formula  symmetry  case  functional  remark  result
pyrite-type SnN2  -  sulfur incorporated on the nitrogen sublattice  ML-HSE  further charges may be stable  transition level above valence band (+1/0) 1.98 eV
monoclinic BiAlS  No. 12  -  ML-r2SCAN+rVV10  -  estimated band gap 0.14 eV
monoclinic Sr3Cu3Si  No. 12  -  ML-r²SCAN  -  shear modulus 17.9 GPa
NbSn on amorphous Al2O3  -  -  ML-r²SCAN  a learned potential made the glass; this method failed a lab check  effective work function 4.47 eV
Co(0001) coating on Mo-terminated SrMoO3(001) (cubic perovskite type)  -  -  ML-r2SCAN+rVV10  this method failed a lab check  work of separation 2.32 J/m²
I4/mcm Co2B(211) on F-43m ZnSe(111)A  -  -  ML-r2SCAN+rVV10  this method failed a lab check  work of separation 1.53 J/m²
tetragonal LaPtP  No. 109  -  ML-r²SCAN  -  phonon-limited resistivity at 300 K 78 μΩ cm
ZnSe(001)–Nb5Si3 interface  -  -  ML-r²SCAN  -  interface energy 1.06 J/m²
rhombohedral CaLaNS(11-20) surface  No. 160  from the bulk band edges  ML-HSE  -  ionization energy 4.00 eV
single-layer PtS2 in contact with ZrSiTe  -  -  ML-r2SCAN+rVV10  -  unrelaxed work of separation 0.27 J/m²
RuAl(110) coating on WO3(−101) (monoclinic tungsten trioxide type)  -  -  ML-r2SCAN+rVV10 with HSE06 band edges  -  electron barrier -0.04 eV
Tl4PbBi3  Pmm2  (001) surface  ML-RPBE  -  adsorption energy of O by RPBE 1.07 eV